# Approximate values from a learned model (not first-principles results)

When an orthorhombic BaZnOS(001)/cubic BeSe(111)A junction is calculated with ML-r²SCAN+rVV10 with HSE06 band edges, the VBO (film relative to the substrate) is -0.29 eV.